Properties predicted by machine learning for real and hypothetical materials (not simulated directly).

ML-r2SCAN run on AgSbSe in P213 finished: daylight through a 10 nm film = 31.0 %
ML-r2SCAN run on orthorhombic Mg2Bi3P7Pd25 in Imma finished: daylight through a 10 nm film = 26.4 %
ML-r2SCAN run on tetragonal Al8Zr in I4/mmm finished: daylight through a 10 nm film = 10.1 %
ML-r2SCAN+rVV10 run on tetragonal Bi4Sn5Tl6Al2Hf3 in I-42d finished: daylight through a 10 nm film = 16.5 %
ML-r2SCAN run on orthorhombic Ga2AuV in Cmcm finished: daylight through a 10 nm film = 18.1 %
ML-r2SCAN run on orthorhombic Pd4In3Ge4 in Immm finished: daylight through a 10 nm film = 19.5 %
ML-r2SCAN run on monoclinic Au2Ni5Sr4 in P2/m finished: daylight through a 10 nm film = 31.8 %
ML-r2SCAN run on tetragonal InTi12Hf3 in P4/mmm finished: daylight through a 10 nm film = 25.2 %
ML-r2SCAN run on monoclinic Zn5Cu5Ni2 in C2/m finished: daylight through a 10 nm film = 31.6 %
ML-r2SCAN run on trigonal SiB3Rh4W2 in P-3 finished: daylight through a 10 nm film = 18.1 %
ML-r2SCAN run on tetragonal Pd6AlMgC2 in I-4c2 finished: daylight through a 10 nm film = 24.4 %
ML-r2SCAN run on rhombohedral CuPtRh2 in R3m finished: daylight through a 10 nm film = 15.4 %
ML-r2SCAN+rVV10 run on trigonal Ni2La3Sb6As10 in P3m1 finished: daylight through a 10 nm film = 18.5 %
ML-r2SCAN run on monoclinic Ga2V2Y3 in C2/m finished: daylight through a 10 nm film = 25.3 %
ML-r2SCAN run on BaGa5NiPt in Immm finished: daylight through a 10 nm film = 22.8 %
ML-r2SCAN run on TiBe5P4 in P4/mmm finished: daylight through a 10 nm film = 41.3 %